Machine-learning estimates, not calculations

crystal; theory; remark; interface separation energy [J/m^2]
face-centered cubic Pd(100)/cubic perovskite KMgH3(110) interface; ML-predicted r2SCAN+rVV10; this method failed a lab check: work of separation; 2.32
tetragonal CuAlS2(110)/cubic CdSe(110) interface; ML-predicted r2SCAN+rVV10; -; 0.42
H-phase Ti2AlN(0001)/tetragonal KAlF4(001) interface; ML-predicted r2SCAN+rVV10; this method failed a lab check: work of separation; 0.24
tetragonal Ti5Te4(110)/face-centered cubic Pt(111) interface; ML-predicted r2SCAN+rVV10; -; 2.53
P-3m1 Ni2In3(0001) on P21/c Ag2SiS3(10-1); ML-predicted r2SCAN+rVV10; this method failed a lab check: work of separation; 0.72
tetragonal Co2B(101)/calcium ferrite-type SrIn2O4(001) interface; ML-predicted r2SCAN+rVV10; this method failed a lab check: work of separation; 1.58
rhombohedral Pt2Te3(0001)/orthorhombic LaOS(111) interface; ML-predicted r2SCAN+rVV10; this method failed a lab check: work of separation; 0.47
hexagonal Cr2AlC(10-10)/cubic PbS(100) interface; ML-predicted r2SCAN+rVV10; this method failed a lab check: work of separation; 0.95
tetragonal TiAl3(001)/tetragonal RbN3(001) interface; ML-predicted r2SCAN+rVV10; this method failed a lab check: work of separation; 1.36
monoclinic ZrTe3(001)/face-centered cubic Pd(111) interface; ML-predicted r2SCAN+rVV10; -; 1.8
monoclinic BiO2(11-1)/B3 AlSb(110) interface; ML-predicted r2SCAN+rVV10; -; 1.98
Fm-3m TbTe(100) on P63/mmc C(0001); ML-predicted r2SCAN+rVV10; -; 0.17